| crystal | symmetry | case | theory | remark | transition level above valence band (0/-1) [eV] |
|---|---|---|---|---|---|
| BaBi2B4O10 | P2_1/c, monoclinic | N(O) center | ML-hybrid DFT (HSE06) | further charges may be stable | 1.74 |
| AlGeTe | P3m1 | Ge vacancy | ML-r2SCAN with HSE06 band edges | further charges may be stable | 0.29 |
| α-SrGe(PO4)2 | - | Li(Sr) center | ML-r2SCAN with HSE06 band edges | further charges may be stable | 1.65 |
| AlSbTeS2 | Cmc21 | S vacancy | ML-hybrid DFT (HSE06) | further charges may be stable | 1.29 |